## LaScO3/Sr0.5Pb0.5Sn0.5Ti0.5O3 on LaScO3(001)
an ML model of a dielectric-dependent hybrid + spin-orbit coupling results
remark: this method failed a lab check
valence-band edge of LaScO3 above that of Sr0.5Pb0.5Sn0.5Ti0.5O3: -0.71 eV

## SrHfO3/PbHfO3 heterojunction, strained to SrSnO3 (001)
an ML model of a dielectric-dependent hybrid + spin-orbit coupling results
remark: this method failed a lab check
valence-band edge of SrHfO3 above that of PbHfO3: -1.26 eV

## Ca0.5Pb0.5HfO3/AgTaO3 heterojunction, strained to KTaO3 (001)
an ML model of a dielectric-dependent hybrid + spin-orbit coupling results
remark: this method failed a lab check
valence-band edge of Ca0.5Pb0.5HfO3 above that of AgTaO3: 0.49 eV

## PbTiO3/Ba0.5Sr0.5Zr0.25Ti0.75O3 heterojunction, strained to PbSnO3 (001)
an ML model of a dielectric-dependent hybrid + spin-orbit coupling results
remark: this method failed a lab check
valence-band edge of PbTiO3 above that of Ba0.5Sr0.5Zr0.25Ti0.75O3: 0.95 eV

## SrTiO3/PbSn0.5Ti0.5O3 heterojunction, strained to KTaO3 (001)
an ML model of a dielectric-dependent hybrid + spin-orbit coupling results
remark: this method failed a lab check
valence-band edge of SrTiO3 above that of PbSn0.5Ti0.5O3: -0.58 eV

## Ba0.5Ca0.5Hf0.25Sn0.75O3/KTaO3 heterojunction, strained to CaZrO3 (001)
an ML model of a dielectric-dependent hybrid + spin-orbit coupling results
remark: this method failed a lab check
valence-band edge of Ba0.5Ca0.5Hf0.25Sn0.75O3 above that of KTaO3: -0.49 eV

## β-Ga2O3/β-Al1.5Ga0.5O3 heterojunction, strained to β-Al0.5In0.25Ga1.25O3 (010)
an ML model of a dielectric-dependent hybrid + spin-orbit coupling results
remark: this method failed a lab check
valence-band edge of β-Ga2O3 above that of β-Al1.5Ga0.5O3: 0.15 eV

## β-Al0.5In0.25Ga1.25O3/β-AlInO3 on β-Al0.25Ga1.75O3(−201)
an ML model of a dielectric-dependent hybrid + spin-orbit coupling results
remark: this method failed a lab check
valence-band edge of β-Al0.5In0.25Ga1.25O3 above that of β-AlInO3: -0.21 eV

## β-In0.5Ga1.5O3/β-Al1.5Ga0.5O3 heterojunction, strained to β-In0.5Ga1.5O3 (001)
an ML model of a dielectric-dependent hybrid + spin-orbit coupling results
remark: this method failed a lab check
valence-band edge of β-In0.5Ga1.5O3 above that of β-Al1.5Ga0.5O3: 0.29 eV

## CaSnO3/Y0.5Bi0.5Al0.25Sc0.75O3 on PbTiO3(001)
an ML model of a dielectric-dependent hybrid + spin-orbit coupling results
remark: this method failed a lab check
valence-band edge of CaSnO3 above that of Y0.5Bi0.5Al0.25Sc0.75O3: -1.84 eV

## PbTiO3/Na0.5Ag0.5TaO3 heterojunction, strained to AgNbO3 (001)
an ML model of a dielectric-dependent hybrid + spin-orbit coupling results
remark: this method failed a lab check
valence-band edge of PbTiO3 above that of Na0.5Ag0.5TaO3: 0.68 eV

## La0.5Bi0.5Al0.5Sc0.5O3/SrSnO3 heterojunction, strained to BiInO3 (001)
an ML model of a dielectric-dependent hybrid + spin-orbit coupling results
remark: this method failed a lab check
valence-band edge of La0.5Bi0.5Al0.5Sc0.5O3 above that of SrSnO3: 1.07 eV

## La0.5Y0.5LuO3/SrZrO3 on SrSnO3(001)
an ML model of a dielectric-dependent hybrid + spin-orbit coupling results
remark: this method failed a lab check
valence-band edge of La0.5Y0.5LuO3 above that of SrZrO3: 1.01 eV

## Ba0.5Ca0.5HfO3/PbSnO3 heterojunction, strained to BaZr0.75Ti0.25O3 (001)
an ML model of a dielectric-dependent hybrid + spin-orbit coupling results
remark: this method failed a lab check
valence-band edge of Ba0.5Ca0.5HfO3 above that of PbSnO3: -0.87 eV

## CaZrO3/NaTa0.5Sb0.5O3 heterojunction, strained to Ca0.5Pb0.5SnO3 (001)
an ML model of a dielectric-dependent hybrid + spin-orbit coupling results
remark: this method failed a lab check
valence-band edge of CaZrO3 above that of NaTa0.5Sb0.5O3: -0.02 eV

## La0.5Bi0.5Ga0.5In0.5O3/K0.5Na0.5NbO3 heterojunction, strained to LaInO3 (001)
an ML model of a dielectric-dependent hybrid + spin-orbit coupling results
remark: this method failed a lab check
valence-band edge of La0.5Bi0.5Ga0.5In0.5O3 above that of K0.5Na0.5NbO3: 0.28 eV